Estimated by a model fitted to DFT

Q: What does surrogate r2SCAN+rVV10 give for rhombohedral Al4C3(0001) with a rhombohedral Sb2Te3(0001) overlayer?
A: The W_sep is 0.38 J m⁻².

Q: What does surrogate r2SCAN+rVV10 give for the Pb(111)/ε-TaN-type TaN(10−11) interface (remark: this method has passed no lab check, and failed one on pairs that react)?
A: The W_sep is 1.48 J m⁻².

Q: What does surrogate r2SCAN+rVV10 give for orthorhombic PdP2O6(010) with a hexagonal WN(10-10) overlayer (remark: this method failed a lab check: work of separation)?
A: The W_sep is 0.95 J m⁻².

Q: What does surrogate r2SCAN+rVV10 give for monoclinic BeP2(110) with a tetragonal ZrO2(100) overlayer?
A: The W_sep is 0.64 J m⁻².

Q: What does surrogate r2SCAN+rVV10 give for orthorhombic PdF4(110) with a tetragonal BaWO4(101) overlayer?
A: The W_sep is 0.73 J m⁻².

Task: estimate the surrogate r2SCAN+rVV10 result for C49 ZrSi2(021) with an orthorhombic PtGe(101) overlayer.
Answer: W_sep 2.68 J m⁻²

Q: What does surrogate r2SCAN+rVV10 give for I4/mmm TaNi2(110) on Pm-3m Pd3Sn(110)?
A: The W_sep is 3.9 J m⁻².

Task: estimate the surrogate r2SCAN+rVV10 result for trigonal TiSe2(0001) with a hexagonal MgB2(10-10) overlayer.
Answer: W_sep 1.45 J m⁻²